Surrogate-model predictions

Formula  Method  Remark  Work of separation [J/m²]
kagome CoSn(20-21)/trigonal TiSe2(0001) junction  ML-predicted r2SCAN+rVV10  -  0.84
Cmce CoGe2(110) on I-42d ZnGeAs2(110)  ML-predicted r2SCAN+rVV10  this method failed a lab check: work of separation  1.66
P6/mmm Li3N(11-20) on P63mc ZnO(11-20)  ML-predicted r2SCAN+rVV10  -  1.87
Fm-3m K2S(110) on I-42d CuAlS2(110)  ML-predicted r2SCAN+rVV10  -  0.76
Cmcm Pd3S(001) on I41/amd HfSiO4(101)  ML-predicted r2SCAN+rVV10  this method failed a lab check: work of separation  1.32
cubic LuMg(110)/hexagonal NbN(10-10) junction  ML-predicted r2SCAN+rVV10  -  3.48
W-ended CuAl2-structured W2B(001)/AgMg(110) interface  ML-predicted r2SCAN+rVV10  this method has passed no lab check, and failed one on pairs that react  3.25
monoclinic ZnWO4(110)/tetragonal Bi2O2Se(112) junction  ML-predicted r2SCAN+rVV10  -  1.34